Formula & Symmetry & System & Method & Remark & Result \\
\hline
CoAu2Te5 & P2/m & - & ML-r2SCAN+rVV10 & - & bulk modulus 46 GPa \\
Ti₅Te₄ on top of ZnO (0001) & - & - & ML-r2SCAN with HSE06 band edges & this method failed a lab check & n-type Schottky barrier height -0.8 eV \\
Ag₂GeS₂Se (100) & Cmc2₁ & from the bulk band edges & ML-r2SCAN+rVV10 & - & VBM depth below vacuum 5.6 eV \\
Sr₂TiO₄ (001) with a W (110) overlayer & - & - & ML-r2SCAN+rVV10 & this method failed a lab check & work of separation 1.4 J/m^2 \\
amorphous In61Al16W14Bi9 oxide & - & - & ML-r2SCAN with HSE06's shift & a learned potential made the glass; this method failed a lab check & estimated band gap energy by the Tauc method 3.4 eV \\
YRh₂ (100) (Fd3̄m) covered by ZrN (100) (Fm3̄m) & - & - & ML-r2SCAN+rVV10 & this method failed a lab check & work of separation 2.7 J/m^2 \\
film of amorphous Al₀.₈Si₀.₂O₀.₉₇N₀.₄₂ on Ga₂AsSb & - & - & ML-r2SCAN with hybrid band edges & a learned potential made the glass; this method failed a lab check & conduction band offset Ec(Al₀.₈Si₀.₂O₀.₉₇N₀.₄₂) − Ec(Ga₂AsSb) 2.6 eV \\
Zr₆V₃Au₃Ir₂ intermetallic & Imm2 & (101) surface plane & ML-r2SCAN & - & hydrogen adsorption energy calculated with the r²SCAN functional -1.2 eV \\
NaFeAg₅GeF₁₂ (101̄2) & P3 & - & ML-r2SCAN & - & VBM depth below vacuum 5.0 eV \\
CaZr₂O₂N₂ & Cmc2₁ & - & ML-r2SCAN & - & modulus of elasticity in shear 79 GPa \\
Si₄₃H₄₀N₁₇ glass (mass density 2.166 g cm⁻³) & - & - & ML-r2SCAN+rVV10 & a learned potential made the glass & energy of formation ΔEf -0.2 eV/atom \\
ZrMn₂Ge₂ (zirconium manganese germanide) & I4/mmm & - & ML-PBEsol & - & resistivity ρ at 300 K 47 μΩ-cm \\
RaBaWO5 & C2/m & neutral Ba vacancy, Ba-rich & ML-r2SCAN & - & formation enthalpy 8.6 eV \\
Cr₂ZnGe (chromium zinc germanide) & F4̄3m & (110) surface plane & ML-PBEsol & - & work function φ 4.6 eV \\
MoP (101̄0) (P6̄m2)/SrIn₂P₂ (0001) (P6₃/mmc) contact & - & - & ML-r2SCAN+rVV10 with HSE06 band edges & this method failed a lab check & n-type Schottky barrier height 0.9 eV \\
Y₂(SO₄)₃ & R3̄c & - & ML-r2SCAN & - & CBM effective mass 4 m_0 \\
YbCo₂As₂ (ytterbium cobalt arsenide) & I4/mmm & - & ML-r2SCAN & - & estimated VBM–CBM gap 0.0 eV \\
Mn₃ZnRe₄Cl₂₄ (manganese zinc rhenium chloride) & P1 & - & ML-r2SCAN+rVV10 & - & estimated VBM–CBM gap 0.8 eV \\
LiCo₂MoF₈ (lithium cobalt molybdenum fluoride) & Cmmm & - & ML-HSE06 & - & estimated VBM–CBM gap 3.1 eV \\
Ba2YO3F & P4/nmm & temperature: 300 & ML-r2SCAN & - & isotopically pure average lattice thermal conductivity at room temperature (r2SCAN, BTE) 1.7 W/m·K \\
amorphous Sn73Ga27 oxide & - & - & ML-r2SCAN+rVV10 & a learned potential made the glass & Young's modulus of elasticity 131 GPa \\
(Ta₂O₅)₀.₃₈₇(ZrO₂)₀.₄₅₁(SrO)₀.₁₄₁(Al₂O₃)₀.₀₂₁ glass & - & - & ML-r2SCAN with HSE06's shift & a learned potential made the glass; this method failed a lab check & estimated band gap energy by the Tauc method 4.8 eV \\
Ca6Ga2O & P21/c & - & ML-r2SCAN+rVV10 & - & formation energy from the elements -1.0 eV/atom \\
Rb₁₆Sm₈YBi₇S₃₂ & P4/mmm & - & ML-r2SCAN+rVV10 & - & CBM effective mass 0.4 m_0 \\
Ag₂MgSnS₄ (silver magnesium tin sulfide) & P4̄2m & (001) surface plane, from the bulk band edges & ML-r2SCAN & - & VBM depth below vacuum 5.3 eV \\
Ba0.5Pb0.5Hf0.25Ge0.75O3/KNbO3 on KNbO3(001) & - & - & an ML model of a dielectric-dependent hybrid+SOC & this method failed a lab check & valence band offset Ev(Ba₀.₅Pb₀.₅Hf₀.₂₅Ge₀.₇₅O₃) − Ev(KNbO₃) 0.5 eV \\
Si₁₅H₁₉FGa₃ & P1̄ & - & ML-r2SCAN+rVV10 & - & estimated VBM–CBM gap 1.9 eV \\
YMoO₅ (yttrium molybdenum oxide) & Cmce & - & ML-r2SCAN & - & CBM effective mass 3 m_0 \\
Rh₂TiHf₄N₇ (rhodium titanium hafnium nitride) & Immm & (017) surface plane & ML-r2SCAN+rVV10 & - & work function φ 3.6 eV \\
Mg₂AlN₂F (100) & Pnma & from the bulk band edges & ML-r2SCAN & - & VBM depth below vacuum 4.1 eV \\
CoNiP₄O₁₂ & Cc & - & ML-HSE06 & - & estimated VBM–CBM gap 5.0 eV \\
KY2C3Se3N3 & Pnma & - & ML-r2SCAN+rVV10 & - & bulk modulus 30 GPa \\